Surrogate-model predictions

At the estimated r2SCAN+rVV10 level, I-42m Cu2HgGeS4(110) on a P63/mmc LiO(10-10) substrate shows a work of separation per unit area of 0.29 J m-2. According to estimated r2SCAN+rVV10, P21/m V2O5(001) on a R3m MoS2(0001) substrate has a work of separation per unit area of 0.22 J m-2. According to estimated r2SCAN+rVV10, a V(110) coating on rock salt-type LiCl(110) (remark: this method failed a lab check: a work of adhesion's change between two substrates) has an interface separation energy of 0.79 J m-2. According to estimated r2SCAN+rVV10, Pm-3m VIr3(100) on an I-4 Cu2ZnSnS4(100) substrate (remark: this method failed a lab check: work of separation) has a work of separation per unit area of 3.23 J m-2. At the estimated r2SCAN+rVV10 level, P4/nmm AgLaOS(001) on a Fd-3m Ge(111) substrate shows a work of separation per unit area of 1.17 J m-2. According to estimated r2SCAN+rVV10, Fd-3m TiW(100) [bcc (100)] on an I4/mmm Ba4As2O(001) substrate (remark: this method failed a lab check: work of separation) has a work of separation per unit area of 1.38 J m-2. At the estimated r2SCAN+rVV10 level, P42/mnm MoO2(100) on P63/mmc SrIn2P2(0001) (remark: this method failed a lab check: work of separation) shows a work of separation per unit area of 1.42 J m-2. At the estimated r2SCAN+rVV10 level, I4/mcm Zr2Ni(110) on Fm-3m Cu(100) shows a work of separation per unit area of 3.41 J m-2. At the estimated r2SCAN+rVV10 level, Pnma ZrGe(001) on a P21/m ZrTe3(001) substrate shows a work of separation per unit area of 0.96 J m-2. According to estimated r2SCAN+rVV10, Pm-3m FeRh(110) on a F-43m VFeSb(100) substrate (remark: this method failed a lab check: work of separation) has a work of separation per unit area of 3.08 J m-2. According to estimated r2SCAN+rVV10, P-62m CaAgP(10-10) on a Fm-3m HfO2(111) substrate has a work of separation per unit area of 1.04 J m-2. According to estimated r2SCAN+rVV10, R-3 La4Ti3O12(01-12) on a Fdd2 PdF4(100) substrate has a work of separation per unit area of 2.05 J m-2. According to estimated r2SCAN+rVV10, Cmcm BaZnOS(010) on a P4mm BaTiO3(100) substrate has a work of separation per unit area of 0.63 J m-2. At the estimated r2SCAN+rVV10 level, P4/mmm TiAl(001) on Pnma TiB(001) shows a work of separation per unit area of 4.69 J m-2. According to estimated r2SCAN+rVV10, C2/m CoGe(100) on a Pnma Ni2Si(100) substrate has a work of separation per unit area of 3.41 J m-2. According to estimated r2SCAN+rVV10, Fm-3m Pt(110) on Pmn21 Cu3AsS4(010) (remark: this method failed a lab check: work of separation) has a work of separation per unit area of 2.18 J m-2.